Within ML-r2SCAN+rVV10, Mn2CrSiC in Cmcm, no. 63 is found to have a predicted VBM–CBM gap of 0.00 eV.
Within ML-r2SCAN, a-Si21Ca6.5Ta5.4Na3.3O63.8 (remark: a learned potential made the glass) is found to have a low-frequency dielectric constant of 7.36.
KSbTe3/SrHfO3 on SrZrO3(001) was studied in an ML model of a dielectric-dependent hybrid + SOC (remark: this method failed a lab check), where its conduction band step from KSbTe3 to SrHfO3 equals 2.64 eV.
Within ML-HSE06, N vacancy in GaP2O2N3 in Pbam (remark: further charges may be stable) is found to have an ε(0/−) − Ev of 2.91 eV.
Within ML-r2SCAN+rVV10 with HSE06 band edges, Td-WTe2/single-layer WSSe (Se side down) (remark: this method failed a lab check) is found to have an Ec − EF at the interface of 1.26 eV.
Within ML-r2SCAN, the (001) surface of RbHIF7 in P-1 (from the bulk band edges) is found to have a valence band maximum below the vacuum level of 8.54 eV.
Within ML-r2SCAN+rVV10, Pb(111) on top of Ti-terminated 312 MAX-structured Ti3AlC2(0001) (remark: this method failed a lab check) is found to have a work of separation of 2.74 J/m².
Within ML-r2SCAN with HSE06 band edges, P_O in Pb2Pt3Sc4Sm2SrO15 in P4/mbm, no. 127 (remark: further charges may be stable; 4f levels left out) is found to have an ε(+/0) − Ev of 1.07 eV.
a Rh2AlS4(100) slab in C2/m, no. 12 was studied in ML-RPBE, where its H adsorption energy (RPBE) equals -0.59 eV.
ScFe2F9 in P-3m1, no. 164 was studied in ML-r2SCAN+U and HSE06, where its electronic part of the relative permittivity (εel) equals 2.25.
Within ML-r2SCAN, a Be4SrCN2(10-12) slab in P-3m1, no. 164 is found to have a valence band maximum below the vacuum level of 2.41 eV.
Cu4CaAs2 in R-3m, no. 166 was studied in ML-PBEsol, where its ρ(300 K) equals 27.1 uOhm cm.